Machine-learned estimates follow: all values approximate what the named method would give, and none is a calculation or measurement. Some random noise has been added.

Checked the ML-hybrid DFT (HSE06) binding energy (positive if they attract) (between neutral defects) for a cobalt dopant on a silicon site paired with ruthenium in an interstitial position in zincblende Si0.5Ge0.5 (ordered mixed crystal) and got 2.07 eV.
For reference, the ML-hybrid DFT (HSE06) binding energy (neutral defects, positive means attraction) for a Re-for-Si substitution neighboring Mn at an interstitial site in sinoite (Si2N2O) is 6.09 eV.
We consider In (101) in contact with Al-terminated Ta2AlC (0001) across an interface containing a sheet density of 8.2e14 Cl atoms per cm² (remark: not checked against measurements), for which the ML-DFT (r2SCAN) relaxed work of separation (impurity left on the energetically preferred surface) is 0.1 J m-2.
The short answer is that the ML-r²SCAN+rVV10 separation energy per unit area (after relaxation, impurity kept on the side that minimizes the energy) for an interface holding an amount of N equivalent to 1/2 ML between NiAl (110) and baddeleyite-type HfO2 (111) (remark: this method failed a lab check: a work of adhesion's change between two substrates) is 2.1 J m-2.
